These calculated values have been blurred a little, so none is exact

crystal	space group	case	method	remark	result
Si	-	substitutional tin neighboring substitutional gold	approximate DFT-HSE06	-	binding energy (positive if they attract) (Au_Si(0) + Sn_Si(0) → Au_Si–Sn_Si(0)) 0.87 eV
monoclinic HfO2	-	nitrogen interstitial neighboring oxygen-site sulfur	approximate DFT-HSE06	S_O–N_i(-1) can rearrange into a lower defect; S_O–N_i(-3) may not be converged; S_O–N_i can rearrange into a lower defect; a level of S_O–N_i may be missing	transition level above valence band (-1/-3) 3.06 eV
4H-SiC	-	hydrogen interstitial neighboring carbon on the silicon site	approximate DFT-HSE06	-	transition level above valence band (+1/0) 1.47 eV
alpha-Al2O3	R-3c	aluminum-site titanium neighboring aluminum-site calcium	approximate DFT-HSE06	-	transition level below conduction band (+2/+1) 7.45 eV